A fitted model's guesses for known or invented materials.

## amorphous SiO2/HfO2 interface modified by an oxide layer of 75 at.% Sc and 25 at.% Ra on a cation basis
ML-r2SCAN meta-GGA results
remark: a learned potential made the glass; this method failed a lab check; the HfO2 is largely crystalline
Vt shift: -0.479 V

## cubic Nb (space group Im-3m), dilute solid solution of nitrogen
ML-r2SCAN meta-GGA results
ΔH_sol (elemental solute reference): -1.16 eV

## NbC (100)–1L GaTe interface
ML-r2SCAN+rVV10 with HSE06 band edges results
remark: this method failed a lab check
n-type Schottky barrier height: 0.30 eV

## cubic NaF (100) on orthorhombic GeS (100)
ML-r2SCAN+rVV10 results
remark: this method failed a lab check
interface separation energy: 0.27 J m⁻²